Surrogate-model predictions

* tetragonal Ba2Nb5O9 (001)/TaN (10-10) [P-62m] stack: estimated r²SCAN+rVV10 work of separation 2.57 J/m²
* monoclinic Ni5Ge3 (100)/GaSe (0001) [P6_3/mmc] stack: estimated r²SCAN+rVV10 (remark: this method failed a lab check: work of separation) work of separation 0.72 J/m²
* γ′-Cu3Al (001)/hexagonal MnTe (10-12) stack: estimated r²SCAN+rVV10 (remark: this method failed a lab check: work of separation) work of separation 1.49 J/m²
* Pnma GeSe(100) on Pn-3m Ag2O(100): estimated r²SCAN+rVV10 work of separation 1.44 J/m²